Surrogate-model predictions

At the ML-r2SCAN+rVV10 level, the hexagonal CuScO2(10-10)/cubic CsCl(110) interface shows a work of separation of 0.42 J/m².
At the ML-r2SCAN+rVV10 level, Fm-3m K2PtCl6(110) on R-3m NaHoS2(0001) shows a work of separation of 0.29 J/m².
According to ML-r2SCAN+rVV10, the tetragonal CuAl2(211)/orthorhombic Ca2SnO4(010) interface (remark: this method failed a lab check: work of separation) has a work of separation of 2.2 J/m².
According to ML-r2SCAN+rVV10, the TiSi2(111) (Fddd)/face-centered cubic Ag(110) interface has a work of separation of 1.92 J/m².
According to ML-r2SCAN+rVV10, the cubic SrO(100)/spinel MgSc2S4(110) interface has a work of separation of 0.82 J/m².
At the ML-r2SCAN+rVV10 level, I-4 BAsO4(100) on Fm-3m CaO(100) shows a work of separation of 0.52 J/m².
According to ML-r2SCAN+rVV10, Cmcm NbB(111) on I4/m Nb5Te4(110) has a work of separation of 2.1 J/m².
According to ML-r2SCAN+rVV10, P6/mmm TaB2(0001) on Cmcm ScGe(111) has a work of separation of 3.71 J/m².
At the ML-r2SCAN+rVV10 level, P4/mmm MnPd(001) on I41md NbP(103) shows a work of separation of 3.37 J/m².
At the ML-r2SCAN+rVV10 level, the ε-Ni3N(0001)/cubic Mg2Sn(111) interface (remark: this method failed a lab check: work of separation) shows a work of separation of 2.72 J/m².
At the ML-r2SCAN+rVV10 level, the cubic LiZn(100)/orthorhombic CaNb2O4(100) interface (remark: this method failed a lab check: work of separation) shows a work of separation of 1.25 J/m².
According to ML-r2SCAN+rVV10, Pnnm InS(010) on P63mc CdBr2(0001) has a work of separation of 0.19 J/m².